Estimates for ideal, clean interfaces

We ran surrogate r2SCAN+rVV10 on Pm-3m NbO(110) on F-43m BN(110) (remark: this method failed a lab check: work of separation) and found that its work of separation is 1.1 J/m².

We ran surrogate r2SCAN+rVV10 on monoclinic Co₂Al₉(001) covered by cubic HfN(100) and found that its work of separation is 2.68 J/m².